Output of a DFT surrogate for known or invented materials (not first-principles results):

We ran ML-r2SCAN+U on Be3FeMn2O9 (Imm2) (at T = 300 K) and found that its heat capacity at constant volume (Cv) is 3.03 MJ/(m³ K).
We ran ML-r2SCAN+U on Ca3Fe2O21Ta6 (C2/c) and found that its calculated density is 6.96 g cm⁻³.
We ran ML-r2SCAN meta-GGA on Ba5BrO15Os3 (P6_3cm) and found that its vib. free energy (50 K) is 58.0 meV per atom.
When Hf5In3P4Tb3 (Cm) is calculated with ML-r2SCAN meta-GGA, the mean atomic volume is 21.2 A^3/atom.
We ran ML-r2SCAN+U on Ga2O4Pb (Fd-3m) and found that its Debye temperature from the mean lattice vibrational frequency is 624 K.
When CrFeOS7Zn5 (I-4m2) is calculated with ML-r2SCAN meta-GGA, the Eb (hole polaron) is 53 meV.
We ran ML-r2SCAN meta-GGA on In10IrLa6Sr3Th (P-1) and found that its ħω_p (max) is 2.38 eV.
We ran ML-r2SCAN meta-GGA on BaCa(O2)2 (P-1) and found that its SOC-corrected formation energy is -2.11 eV per atom.